Machine-learning estimates, not calculations

{"formula": "monoclinic hafnium dioxide", "case": "nitrogen-silicon pair (N_{O}–Si_{O})", "xc": "ML-estimated HSE06 hybrid DFT", "remark": "shallow levels aren't counted", "transition level (5+/3+) above E_v [eV]": 2.17}
{"formula": "ZrO2", "sg": "P42/nmc", "case": "Sb migration by the interstitial mechanism, tetragonal, charge +5", "xc": "estimated HSE06 hybrid DFT", "migration barrier [eV]": 2.87}
{"formula": "argutite (germanium oxide)", "case": "barium-vacancy pair (Ba_{Ge}–Vac_{Ge})", "xc": "surrogate HSE06 hybrid DFT", "remark": "shallow levels aren't counted", "transition level (4−/6−) above E_v [eV]": 3.11}
{"formula": "3C-carborundum", "sg": "No. 216", "case": "diffusion of the I_{Si}-Vac_{Si} complex, +1 charge state", "xc": "ML-estimated r2SCAN meta-GGA", "migration barrier [eV]": 5.26}
{"formula": "indium(III) phosphide", "case": "diffusion of the C_{P}-Vac_{P} complex, +2 charge state", "xc": "ML-r2SCAN meta-GGA", "migration barrier [eV]": 2.24}
{"formula": "HfZrO4", "sg": "Pc", "case": "Li on Zr's site next to interstitial K, an ordered alloy", "xc": "surrogate HSE06 hybrid DFT", "remark": "shallow levels aren't counted", "donor level (+/0) below E_c [eV]": 4.72}
{"formula": "InGaZnO4", "sg": "P2/m", "case": "Si on Ga's site next to interstitial Na, an ordered alloy", "xc": "ML-estimated HSE06 hybrid DFT", "binding energy of the complex for Si_{Ga}^+ + Na_{i}^+ -> (Si_{Ga}–Na_{i})^2+ (isolated defects minus complex) [eV]": -0.26}
{"formula": "monoclinic gallia", "case": "magnesium-molybdenum pair (Mg_{Ga}–Mo_{Ga})", "xc": "estimated HSE06 hybrid DFT", "binding energy of the complex for Mg_{Ga}^- + Mo_{Ga}^0 -> (Mg_{Ga}–Mo_{Ga})^- (isolated defects minus complex) [eV]": 0.02}